Estimates, from a fitted model

Columns: ML-estimated band gap [electronvolts]; ML-estimated melting point [kelvins]
ScNa₃Cl₆ is 5.20 840
MgAl₂Se₄ is 3.46 1400
LaBa₀.₁₄Cd₀.₅₆O₂ is 3.66 1800
PbTe0.3825As0.0675Se0.35S0.2 is 0.32 1100
Nb₃CsS₂O₁₂ is 3.45 1100
TlGdO₂ is 2.75 1700
Tl2KSbBr6 is 2.38 640
PrLi₃F₆ is 9.64 1100
K₅SbS₄ is 2.58 1000
TlSbPbGe₀.₈Se₂.₂ is 0.86 770
NaEuF₃ is 3.32 1300
KLa₀.₀₂Sc₀.₉₈Se₂O₆ is 5.23 1100
GeBiSbTe4 is 0.26 820
TaNS is 1.50 1900
Er2SO6 is 6.93 1800
KYb₀.₇In₀.₃Te₂O₆ is 2.99 1200